# Machine-learning estimates for materials that may not exist

Task: estimate the ML-DFT-HSE06 result for Sb6AsS5Br (R3c).
Answer: estimated band gap 1.24 eV

Q: What does ML-GW (G₀W₀@r2SCAN) give for Ca₃CdCoO₅ (No. 8)?
A: The estimated band gap is 2.67 eV.

Task: estimate the ML-DFT-HSE06 result for C₅H₄CdTe₁₀ (No. 2).
Answer: estimated band gap 0.82 eV

Task: estimate the ML-HSE06+D3 result for Ge₅SSe₄ (No. 63).
Answer: estimated band gap 0.47 eV

Task: estimate the ML-DFT-HSE06 result for NiO₆PoSe (No. 163).
Answer: estimated band gap 2.81 eV

Task: estimate the ML-DFT-HSE06 result for BNaSc₈Te₁₂ (No. 24).
Answer: estimated band gap 0.12 eV

Q: What does ML-DFT-HSE06 give for NbO₈P₂Sr (No. 164)?
A: The estimated band gap is 1.65 eV.

Q: What does ML-HSEsol give for Ba₂ClSb (No. 166)?
A: The estimated band gap is 1.34 eV.

Q: What does ML-DFT-HSE06 give for C₄HgN₄S₄Sn (No. 15)?
A: The estimated band gap is 3.22 eV.

Task: estimate the ML-HSE06 with spin-orbit coupling result for Bi₃Cs₂S₂SeTe (No. 12).
Answer: estimated band gap 0.08 eV

Q: What does ML-GW (G₀W₀@r2SCAN) give for CsF₁₂Li₃Ti₂ (No. 149)?
A: The estimated band gap is 9.85 eV.

Task: estimate the ML-DD-r2SCANH with spin-orbit coupling result for CsHf₂O₁₂V₃ (No. 198).
Answer: estimated band gap 6.01 eV

Task: estimate the ML-DFT-HSE06 result for CaCl₂·2H₂O (No. 60).
Answer: estimated band gap 6.97 eV

Task: estimate the ML-HSEsol result for Cr₄O₁₆PdZn₂ (No. 38).
Answer: estimated band gap 2.85 eV

Q: What does ML-DFT-HSE06 give for In₂(SO₄)₃·5H₂O (No. 2)?
A: The estimated band gap is 6.28 eV.

Q: What does ML-DFT-HSE06 give for La3GeCl3 (I4132)?
A: The estimated band gap is 0.00 eV.